Calculated results with some random noise added

cubic GaAs, B_Ga-Si_Ga pair | approximate HSE06 | binding energy when E_F lies at mid-gap -0.23 eV
4H-SiC in P63mc, Sc on Si's site next to a vacancy of Si | approximate HSE06 (remark: Sc_Si–v_Si(-1) can rearrange into a lower defect; Sc_Si–v_Si can rearrange into a lower defect; v_Si can rearrange into a lower defect) | binding energy of the complex formed via Sc_Si(-1) + v_Si(0) → Sc_Si–v_Si(-1) 0.16 eV